Surrogate-model predictions

1. o-hafnium(IV) oxide (space group Pca2_1, no. 29), carbon substitutional on oxygen next to an interstitial copper atom: ML-hybrid DFT (HSE06) complex binding energy (neutral defects, > 0 is attractive) 3.5 eV
2. aluminium arsenide (space group F-43m, no. 216), interstitial ruthenium diffusion, zinc-blende, net charge 0: ML-hybrid DFT (HSE06) migration barrier 1.13 eV